Surrogate-model predictions

crystal, space group, case, theory, result
indium gallium zinc oxide (InGaZnO4), "P2/m, no. 10", "defect pair of a Fe-on-In substitution and a Lu-on-In substitution, ordered alloy", surrogate HSE06, E_bind for neutral pair from neutral constituents (> 0 is attractive) 0.07 eV
2H-MoS2, P63/mmc, Na on Mo's site next to Y on Mo's site, ML-predicted HSE06, E_bind for Na_Mo^{2-} + Y_Mo^{-} ⇌ (Na_Mo-Y_Mo)^{3-} (> 0 is attractive) 0.15 eV
hafnium zirconate (HfZrO4), "Pc, no. 7", "defect pair of a B-on-Hf substitution and an In-on-Hf substitution, ordered alloy", surrogate HSE06, E_bind for B_Hf^{3-} + In_Hf^{-} ⇌ (B_Hf-In_Hf)^{4-} (> 0 is attractive) -0.07 eV
beta-trisilicon tetranitride, -, defect pair of a K-on-Si substitution and a Sn-on-Si substitution, ML-predicted HSE06, E_bind for K_Si^{3-} + Sn_Si^{0} ⇌ (K_Si-Sn_Si)^{3-} (> 0 is attractive) 0.08 eV
wurtzite ZnO, P63mc, Mn on Zn's site next to interstitial K, ML-estimated HSE06, E_bind for Mn_Zn^{0} + K_i^{+} ⇌ (Mn_Zn-K_i)^{+} (> 0 is attractive) 0.16 eV
wurtzite gallium mononitride, -, defect pair of a F interstitial and a Li interstitial, ML-predicted HSE06, E_bind for F_i^{-} + Li_i^{+} ⇌ (F_i-Li_i)^{0} (> 0 is attractive) 0.91 eV
boron nitride (BN), "F-43m, no. 216", defect pair of a Ga-on-B substitution and a N vacancy defect, ML-predicted HSE06, E_bind for Fermi level at the conduction band minimum (> 0 is attractive) 4.05 eV
beta-Ga2O3, C2/m, interstitial Co next to interstitial Ni, surrogate HSE06, E_bind for neutral pair from neutral constituents (> 0 is attractive) 0.18 eV
bixbyite In2O3, Ia-3, F on O's site next to S on O's site, estimated HSE06, E_bind for neutral pair from neutral constituents (> 0 is attractive) 0.17 eV
4H-SiC, P63mc, Se on Si's site next to interstitial O, ML-HSE06, E_bind for Se_Si^{0} + O_i^{2-} ⇌ (Se_Si-O_i)^{2-} (> 0 is attractive) 0.86 eV
alpha-quartz silicon(IV) oxide, -, defect pair of an Ag-on-Si substitution and a S-on-O substitution, ML-estimated HSE06, E_bind for Fermi level at the valence band maximum (> 0 is attractive) 6.92 eV
diamond-cubic germanium, "Fd-3m, no. 227", defect pair of substitutional Bi and substitutional N, surrogate HSE06, E_bind for Fermi level in the middle of the gap (> 0 is attractive) 1.31 eV
polar orthorhombic hafnium(IV) oxide, "Pca2_1, no. 29", defect pair of a Sn-on-Hf substitution and a Hf vacancy defect, ML-estimated HSE06, E_bind for Sn_Hf^{0} + v_Hf^{4-} ⇌ (Sn_Hf-v_Hf)^{4-} (> 0 is attractive) 0.28 eV
m-zirconium(IV) oxide, -, defect pair of a B-on-Zr substitution and a Co interstitial, estimated HSE06, E_bind for neutral pair from neutral constituents (> 0 is attractive) 4.4 eV
rutile GeO2, P42/mnm, As on Ge's site next to C on O's site, ML-HSE06, E_bind for As_Ge^{+} + C_O^{-} ⇌ (As_Ge-C_O)^{0} (> 0 is attractive) 1.27 eV
zinc-blende GaAs, F-43m, Hf on Ga's site next to a vacancy of As, surrogate HSE06, E_bind for neutral pair from neutral constituents (> 0 is attractive) 1.59 eV
rhombohedral lanthanum aluminium oxide, -, defect pair of a Sr-on-Al substitution and an Y-on-La substitution, ML-predicted HSE06, E_bind for neutral pair from neutral constituents (> 0 is attractive) 0.29 eV
wurtzite AlN, P63mc, O on N's site next to interstitial O, ML-HSE06, E_bind for O_N^{+} + O_i^{2-} ⇌ (O_N-O_i)^{-} (> 0 is attractive) 2.62 eV
c-elemental silicon, -, defect pair of substitutional Bi and a K interstitial, ML-estimated HSE06, E_bind for Fermi level in the middle of the gap (> 0 is attractive) -0.32 eV
sphalerite (zinc monosulfide), -, defect pair of a Cu-on-Zn substitution and a C interstitial, surrogate HSE06, E_bind for Cu_Zn^{-} + C_i^{2+} ⇌ (Cu_Zn-C_i)^{+} (> 0 is attractive) 1.86 eV
zinc-blende GaP, F-43m, vacancy of P next to interstitial Cl, surrogate HSE06, E_bind for v_P^{+} + Cl_i^{0} ⇌ (v_P-Cl_i)^{+} (> 0 is attractive) 1.89 eV
antiferrodistortive strontium titanium trioxide, -, defect pair of a Sc-on-Ti substitution and a Ta-on-Ti substitution, estimated HSE06, E_bind for Fermi level at the conduction band minimum (> 0 is attractive) -0.08 eV
bixbyite yttrium sesquioxide, -, defect pair of an Al-on-Y substitution and a Mg-on-Y substitution, estimated HSE06, E_bind for Al_Y^{+} + Mg_Y^{0} ⇌ (Al_Y-Mg_Y)^{+} (> 0 is attractive) 0.86 eV
wurtzite BeO, P63mc, Ti on Be's site next to interstitial K, estimated HSE06, E_bind for Ti_Be^{-} + K_i^{+} ⇌ (Ti_Be-K_i)^{0} (> 0 is attractive) 1.6 eV
MgO, Fm-3m, As on Mg's site next to Cl on O's site, ML-HSE06, E_bind for As_Mg^{-} + Cl_O^{+} + 2 e⁻ ⇌ (As_Mg-Cl_O)^{2-} (> 0 is attractive) 1.79 eV
alpha-aluminum(III) oxide, "R-3c, no. 167", defect pair of a Sn-on-Al substitution and a N interstitial, surrogate HSE06, E_bind for Fermi level in the middle of the gap (> 0 is attractive) 0.92 eV
rutile TiO2, P42/mnm, Ti on O's site next to interstitial C, estimated HSE06, E_bind for neutral pair from neutral constituents (> 0 is attractive) 1.82 eV
zinc-blende SiGe, -, "defect pair of an As-on-Ge substitution and an Au-on-Si substitution, ordered alloy", estimated HSE06, E_bind for As_Ge^{+} + Au_Si^{2-} + e⁻ ⇌ (As_Ge-Au_Si)^{2-} (> 0 is attractive) 1.16 eV
zircon-type hafnium(IV) silicate, -, defect pair of a Si vacancy defect and a Si vacancy defect, ML-predicted HSE06, E_bind for v_Si^{-} + v_Si^{0} ⇌ (v_Si-v_Si)^{-} (> 0 is attractive) 1.23 eV